Rough figures, taken from calculations and perturbed at random

approximate HSE06 predicts that a defect pair of a substitutional Ta impurity at the Hf site and a substitutional Zr impurity at the Hf site in polar orthorhombic hafnia (Pca2₁) has an association energy for Ta_Hf⁻ + Zr_Hf⁰ → (Ta_Hf-Zr_Hf)⁻ (isolated defects minus complex) of 0.02 eV.
approximate HSE06 gives a vacancy of Cd next to a vacancy of Cd in zinc-blende CdTe (F-43m) (remark: v_Cd–v_Cd can rearrange into a lower defect) an association energy for V_Cd²⁻ + V_Cd⁻ → (V_Cd-V_Cd)³⁻ (isolated defects minus complex) of 0.24 eV.
approximate HSE06 gives a defect pair of a substitutional Zn impurity at the Sn site and a substitutional Zn impurity at the Sn site in rutile stannic oxide (remark: the host may rearrange around Zn_Sn–Zn_Sn(0)) an association energy for neutral defects (isolated defects minus complex) of 1.86 eV.
approximate HSE06 predicts that a defect pair of a substitutional Ga dopant and a substitutional In dopant in silicon has an association energy for Ga_Si⁻ + In_Si⁰ → (Ga_Si-In_Si)⁻ (isolated defects minus complex) of 0.32 eV.
approximate HSE06 predicts that Ag on Zn's site next to a vacancy of Zn in wurtzite ZnO (P63mc) has an association energy for Ag_Zn⁰ + V_Zn⁻ → (Ag_Zn-V_Zn)⁻ (isolated defects minus complex) of 0.43 eV.
approximate HSE06 predicts that a defect pair of a substitutional In impurity at the Zn site and a substitutional N impurity at the Se site in zinc(II) selenide has an association energy for Fermi level at the conduction band minimum (isolated defects minus complex) of 0.69 eV.
approximate HSE06 gives Al on Si's site next to a vacancy of O in ZrSiO4 (I41/amd) an association energy for Al_Si⁻ + V_O⁺ → (Al_Si-V_O)⁰ (isolated defects minus complex) of 0.55 eV.
approximate HSE06 predicts that a defect pair of a substitutional Mg impurity at the Cu site and a substitutional Mg impurity at the Cu site in cuprite copper(I) oxide (remark: the host may rearrange around Mg_Cu–Mg_Cu(0)) has an association energy for Mg_Cu⁰ + Mg_Cu⁰ → (Mg_Cu-Mg_Cu)⁰ (isolated defects minus complex) of 2.36 eV.